Estimates, from a fitted model

compound | ML-estimated Debye temperature Θ_D [K]
Ba1 P2 Pd2: 260
Al1 Ba2 Sb1 Se5: 200
Pd3 Te4 Y1: 200
Ag1 Sc1 Te4 Ti1: 170
Hf7 Os1 Sm3: 190
Co<sub>0.31</sub>CrFe<sub>1.69</sub>Sn: 320
La1 Pb2 Pd3: 180
TmIr3: 220
Co14 Ga1 Y2: 370
MnCrAsO4: 430
Ta<sub>0.97</sub>Zr<sub>0.03</sub>: 260
Pd2 Sb1 Si1: 220
cubic Sr<sub>0.985</sub>Ba<sub>0.007</sub>VSe<sub>0.1746</sub>O<sub>2.7354</sub> (Pm-3m): 520
SrP2Ag4: 220
Pd<sub>0.05</sub>Pb<sub>0.95</sub>Se: 160
Ba<sub>0.85</sub>Co<sub>0.5</sub>As<sub>12</sub>Ir<sub>3.5</sub>: 310